A fitted model's guesses for materials that may not exist:

Q: What does ML-r²SCAN give for AuH4Rb3 [#59] (at a temperature of 300 K)?
A: The phonon thermal conductivity of the isotopically pure crystal is 0.85 W/mK.

Q: What does ML-r²SCAN give for Ba6CoN5 [#193] (at a temperature of 300 K)?
A: The phonon thermal conductivity of the isotopically pure crystal is 1.39 W/mK.

Q: What does ML-r²SCAN give for Al2Ge2Hf3O13 [#166] (temperature: 300)?
A: The isotopically pure average lattice thermal conductivity at room temperature (r2SCAN, BTE) is 10.6 W/mK.

Q: What does ML-r²SCAN give for α-CuNa2O7P2 (at a temperature of 300 K)?
A: The phonon thermal conductivity of the isotopically pure crystal is 1.52 W/mK.

Task: estimate the ML-r²SCAN result for F3K2O2V [#62] (temperature: 300).
Answer: isotopically pure average lattice thermal conductivity at room temperature (r2SCAN, BTE) 0.96 W/mK

Q: What does ML-r²SCAN give for FeLi2S5Y2 [#11] (at a temperature of 300 K)?
A: The phonon thermal conductivity of the isotopically pure crystal is 2.30 W/mK.

Q: What does ML-r2SCAN+U give for ordered NaCd1.5Hg0.5Ag3Pd2O8 [#10] (at a temperature of 300 K)?
A: The phonon thermal conductivity of the isotopically pure crystal is 4.7 W/mK.

Task: estimate the ML-r²SCAN result for LiS2TlZn [#119].
Answer: isotopically pure average lattice thermal conductivity at room temperature (r2SCAN, BTE) 0.94 W/mK

Q: What does ML-r²SCAN give for Er2SiO4Se [Pbcm] (at 300 K)?
A: The phonon thermal conductivity of the isotopically pure crystal is 2.86 W/mK.

Q: What does ML-r²SCAN give for GeK2O4Zn [#7] (at a temperature of 300 K)?
A: The phonon thermal conductivity of the isotopically pure crystal is 1.41 W/mK.

Q: What does ML-r2SCAN+U give for NiO6TeV [#149] (at a temperature of 300 K)?
A: The phonon thermal conductivity of the isotopically pure crystal is 8.8 W/mK.

Q: What does ML-r2SCAN+rVV10 give for BiSe5Sr2Tl [#36] (at a temperature of 300 K)?
A: The phonon thermal conductivity of the isotopically pure crystal is 0.80 W/mK.

Q: What does ML-r²SCAN give for GaNi2SbTa2 [#122] (at a temperature of 300 K)?
A: The phonon thermal conductivity of the isotopically pure crystal is 14.2 W/mK.

Q: What does ML-r2SCAN+rVV10 give for LiInSiSe4 [P-1] (at 300 K)?
A: The phonon thermal conductivity of the isotopically pure crystal is 2.32 W/mK.

Task: estimate the ML-r²SCAN result for Ca3In2Na3P5 [#15] (at a temperature of 300 K).
Answer: phonon thermal conductivity of the isotopically pure crystal 1.15 W/mK

Task: estimate the ML-r2SCAN+U result for MnO4U [#60] (at a temperature of 300 K).
Answer: phonon thermal conductivity of the isotopically pure crystal 4.2 W/mK